This document contains no calculations or measurements, only machine-learned estimates of what each named method would give. Some random noise has been added.

Density functional theory with ML-estimated HSE06 puts the defect binding energy (pair and separate parts all uncharged, positive means bound) for substitutional Ba next to one In atom in place of a host Si atom in silicon at about 1.1 eV.
Here the interfacial work of separation for the CuAu(101)/ζ-Fe2N-type V2C(110) interface with 10.3 atoms/nm² of P (remark: this method has passed no lab check, and failed one on pairs that react) is given by ML-estimated r2SCAN+rVV10 as about 1.5 J/m2.
At the ML-estimated r2SCAN level, the relaxed interfacial work of separation for Sc(0001) on In2O3(110) (bixbyite structure) with S at a dose of 9.6e14 cm^-2 between them (remark: not checked against measurements) is 4.9 J/m2.
For a system consisting of the S_i defect where YRh5 (relaxed from COD 1523668) meets Si(110) (remark: an idealized interface), the ML-estimated r2SCAN solute segregation energy (energy with the dopant at its preferred interface site less that with it in the semiconductor) is -2.42 eV.
For a cluster of two N substituted next to a vacancy in silicon after capturing a single Ta interstitial, the trap binding energy (last interstitial only, all species neutral, positive if trapped) expected from ML-estimated HSE06 is about 2.42 eV.
For reference, the ML-estimated r2SCAN relaxed work of adhesion for B-ended aluminium diboride-type VB2(0001) covered first with 1.3e15 atoms/cm² of N and then with Al(111) (remark: not checked against measurements) is 0.9 J/m².
The predicted defect-pair binding energy for interstitial Zn paired with substitutional Li on the Ga site at nearest-neighbour distance in crystalline InGaZnO4, with Ga and Zn ordered in rows (remark: all defects neutral), using ML-estimated HSE06, is 4.61 eV.
We report the ML-estimated HSE06 defect-pair binding energy for GaN containing the Ta_Ga substitutional defect and the vanadium interstitial as nearest neighbours (remark: all defects neutral) as 0.8 eV.
The ML-estimated r2SCAN prediction for the best-site segregation energy of a single Ta interstitial where Pd2Ge meets Si(111) (remark: an idealized interface) is -2.1 eV.
Checked the ML-estimated HSE06 interstitial trapping energy (energy before capture minus energy after, neutral charge states throughout) for silicon containing the Al interstitial attached to a monovacancy with two S substituted in its first shell and got 3.7 eV.
Result for the Sb(0001)/K2NiF4-type Sr2TiO4(001) interface after the addition of F impurities at 6.7e14 cm⁻² (remark: this method failed a lab check: a work of adhesion's change between two substrates), ML-estimated r2SCAN+rVV10 level, impurity-modified work of separation: 0.5 J/m².
The ML-estimated HSE06 number for the defect binding energy (pair and separate parts all uncharged, positive means bound) of Si containing N at an interstitial site and substitutional Ba on the Si site as nearest neighbours is about 1.86 eV.
The relaxed work of separation (cost per unit area of detaching the film, with the impurity on the more favourable face) obtained with ML-estimated r2SCAN for an interface holding 2.00 ML of Ti between Bi(0001) and MoSi2(110) (molybdenum disilicide structure) (remark: not checked against measurements) is 2.46 J/m².
Within ML-estimated HSE06, the complex binding energy (sum of the two neutral formation energies minus that of the neutral pair) for an interstitial Ag atom next to a vacancy left by a missing Sb atom in zinc-blende GaSb comes to 2.4 eV.
Modelling an interstitial vanadium atom and an interstitial H atom on neighbouring sites in HfO2 (P21/c) with ML-estimated HSE06, one finds that the pair binding energy (energy of the isolated neutral defects minus that of the neutral pair) is 1.05 eV.
Turning to the first-neighbour pair formed by one H atom in place of a host Si atom and Be on the Si sublattice in Si, the ML-estimated HSE06 neutral-state binding energy amounts to 1.5 eV.
According to ML-estimated r2SCAN, the segregation energy per dopant atom for the ZrSi (FeB type)/Ge(001) heterointerface hosting In on the Ge sublattice (remark: an idealized interface) equals -1.1 eV.
[ML-estimated r2SCAN] The dopant segregation energy for an interstitial Hf atom at the junction of Ir2Si (Co2Si type) and Si(110) (remark: an idealized interface) is about -3.4 eV.
